Surrogate-model predictions

Q: What does surrogate r2SCAN+rVV10 give for the fcc Cu(100)/cubic pyrochlore Ca2Ta2O7(110) interface (remark: this method failed a lab check: work of separation)?
A: The ideal work of separation is 0.66 J/m2.

Q: What does surrogate r2SCAN+rVV10 give for Ag(111) bonded to NiSi(210) (MnP type) (remark: this method has passed no lab check, and failed one on pairs that react)?
A: The ideal work of separation is 2.2 J/m2.

Task: estimate the surrogate r2SCAN+rVV10 result for the tetragonal Hf3Si2(110)/tetragonal TiAl3(101) interface.
Answer: ideal work of separation 3.92 J/m2

Task: estimate the surrogate r2SCAN+rVV10 result for the tetragonal Zr3Te(110)/A15 Nb3Au(100) interface.
Answer: ideal work of separation 4.09 J/m2

Q: What does surrogate r2SCAN+rVV10 give for the full-Heusler Co2FeAl(111)/cubic Mo3Si(111) interface?
A: The ideal work of separation is 5.42 J/m2.

Q: What does surrogate r2SCAN+rVV10 give for the cubic Na2Se(111)/rhombohedral LiTaO3(11-20) interface?
A: The ideal work of separation is 0.48 J/m2.

Q: What does surrogate r2SCAN+rVV10 give for Al3Sc(111) on VN(110) (rock salt structure) (remark: this method has passed no lab check, and failed one on pairs that react)?
A: The ideal work of separation is 2.89 J/m2.

Task: estimate the surrogate r2SCAN+rVV10 result for Fm-3m Na2S(111) on Fm-3m CaF2(111).
Answer: ideal work of separation 0.29 J/m2

Task: estimate the surrogate r2SCAN+rVV10 result for the cubic AlSb(110)/tetragonal Ca4As2O(001) interface.
Answer: ideal work of separation 0.62 J/m2

Q: What does surrogate r2SCAN+rVV10 give for the NaCl-type NdTe(100)/cubic Rb2PtCl6(100) interface (remark: this method failed a lab check: work of separation)?
A: The ideal work of separation is 0.36 J/m2.

Task: estimate the surrogate r2SCAN+rVV10 result for Pm-3m Fe4N(100) on I4/mmm HfH2(112).
Answer: ideal work of separation 3.28 J/m2

Q: What does surrogate r2SCAN+rVV10 give for the hexagonal Dy(10-10)/hexagonal Mg(0001) interface?
A: The ideal work of separation is 1.53 J/m2.

Q: What does surrogate r2SCAN+rVV10 give for the bct Pa(110)/tetragonal Ti2N(210) interface?
A: The ideal work of separation is 3.74 J/m2.

Task: estimate the surrogate r2SCAN+rVV10 result for R-3m RbHoS2(0001) on Fd-3m Ge(100).
Answer: ideal work of separation 0.3 J/m2

Task: estimate the surrogate r2SCAN+rVV10 result for the orthorhombic YSi(111)/trigonal CaMg2N2(10-11) interface (remark: this method failed a lab check: work of separation).
Answer: ideal work of separation 0.93 J/m2

Task: estimate the surrogate r2SCAN+rVV10 result for the orthorhombic VB(111)/β-MoTe2(001) interface.
Answer: ideal work of separation 1.08 J/m2

Task: estimate the surrogate r2SCAN+rVV10 result for the cubic Sc3InN(110)/cubic SrTiO3(110) interface (remark: this method failed a lab check: work of separation).
Answer: ideal work of separation 1.93 J/m2

Q: What does surrogate r2SCAN+rVV10 give for the hexagonal Sc2O2S(0001)/trigonal Mg4Ta2O9(0001) interface?
A: The ideal work of separation is 0.7 J/m2.

Q: What does surrogate r2SCAN+rVV10 give for the trigonal BaMg2Sb2(10-11)/anti-K2NiF4-type Ca4Bi2O(001) interface?
A: The ideal work of separation is 0.77 J/m2.

Q: What does surrogate r2SCAN+rVV10 give for the hexagonal BN(0001)/hexagonal BaAgSb(0001) interface?
A: The ideal work of separation is 0.32 J/m2.

Task: estimate the surrogate r2SCAN+rVV10 result for the hexagonal Mg(10-10)/hexagonal LaZn5(0001) interface.
Answer: ideal work of separation 2.27 J/m2

Task: estimate the surrogate r2SCAN+rVV10 result for the fluorite-type PtIn2(110)/cubic Fe(110) interface.
Answer: ideal work of separation 2.95 J/m2

Q: What does surrogate r2SCAN+rVV10 give for the hexagonal Ti2InN(0001)/hexagonal Sc5Ge3(10-10) interface?
A: The ideal work of separation is 3.77 J/m2.

Task: estimate the surrogate r2SCAN+rVV10 result for Pmc21 InGaN2(100) [wurtzite (11-20)] on Cmcm CaPtO3(010).
Answer: ideal work of separation 1.42 J/m2

Q: What does surrogate r2SCAN+rVV10 give for the tetragonal TiAl3(001)/monoclinic HfTe3(001) interface?
A: The ideal work of separation is 1.66 J/m2.

Task: estimate the surrogate r2SCAN+rVV10 result for P4/mmm CuAu(101) on R-3m RbLaSe2(10-14) (remark: this method failed a lab check: work of separation).
Answer: ideal work of separation 0.93 J/m2

Task: estimate the surrogate r2SCAN+rVV10 result for I41/amd Sn(100) on Fm-3m Ca(100).
Answer: ideal work of separation 1.63 J/m2

Task: estimate the surrogate r2SCAN+rVV10 result for the cementite-type Cr3C(010)/CaCu5-type ThIr5(0001) interface.
Answer: ideal work of separation 6.67 J/m2

Q: What does surrogate r2SCAN+rVV10 give for P3121 GeO2(10-11) on Pnnm FeSe2(010)?
A: The ideal work of separation is 0.74 J/m2.

Q: What does surrogate r2SCAN+rVV10 give for Pm-3m NiAl(110) on C2/m In2Ge2O7(110) (remark: this method failed a lab check: work of separation)?
A: The ideal work of separation is 1.75 J/m2.

Task: estimate the surrogate r2SCAN+rVV10 result for the ReO3-type ScF3(110)/orthorhombic Ag2SeO4(011) interface.
Answer: ideal work of separation 0.87 J/m2

Q: What does surrogate r2SCAN+rVV10 give for the cubic InSb(110)/tetragonal Ga2AsP(100) [zincblende (110)] interface?
A: The ideal work of separation is 0.69 J/m2.